Surrogate-model predictions

Tl(0001) on a Nb2C(011) substrate; surrogate r2SCAN+rVV10; work of separation 1.73 J m-2
Sn(110) on a Rh2S3(010) substrate; surrogate r2SCAN+rVV10 (remark: this method failed a lab check: work of separation); work of separation 1.55 J m-2
Fm-3m Al(100) on I-42m Ag2ZnSnS4(110); surrogate r2SCAN+rVV10 (remark: this method failed a lab check: work of separation); work of separation 1.25 J m-2
V(110) on an AgScO2(0001) substrate; surrogate r2SCAN+rVV10 (remark: this method failed a lab check: work of separation); work of separation 2.19 J m-2
Pm-3m FeNi3(100) on P6222 NbGe2(10-10); surrogate r2SCAN+rVV10; work of separation 3.91 J m-2
Ba2ZrS4(001) on a RbBr(110) substrate; surrogate r2SCAN+rVV10; work of separation 0.34 J m-2
Ti5Si4(001) on a Rb2PtCl6(110) substrate; surrogate r2SCAN+rVV10 (remark: this method failed a lab check: work of separation); work of separation 1.56 J m-2
P63/mmc PdTe(10-10) on Pm-3m ZrRh3(100); surrogate r2SCAN+rVV10; work of separation 2.58 J m-2